Predictions of a model fitted to DFT for known or invented materials (not calculations):

We ran ML-r2SCAN meta-GGA on BeB2C2(100) surface (Pmmn) and found that its filled surface states above valence top is 0.287 eV.